Surrogate-model predictions for materials that may not exist (not first-principles results).

[ML-HSE06+SOC] junction between Al0.4375Ga0.5625As and In0.3125Ga0.6875As, strained to GaAs (001) (remark: this method failed a lab check): E_c(second layer) - E_c(first layer) = -0.67 eV
[ML-r2SCAN with HSE06 band edges] trigonal TlPd2Se3 (space group P-3m1, trigonal), H in an interstitial position, optimal growth conditions for forming the defect (remark: further charges may be stable): formation energy for E_F in the middle of the band gap = 1.30 eV
[ML-r2SCAN+rVV10] L12 NbIr3(110) on a rhombohedral PtTe(0001) substrate (remark: this method failed a lab check): ideal work of separation = 2.45 J/m²
[ML-r2SCAN+rVV10] a-Al22.8La14.6Mg3.3O59.3 (remark: a learned potential made the glass): Young's modulus of elasticity = 101 GPa